Machine-learning estimates for materials that may not exist

At the ML-r²SCAN level, BaInAuNi2 (R-3m) shows a formation energy of -0.27 eV/atom.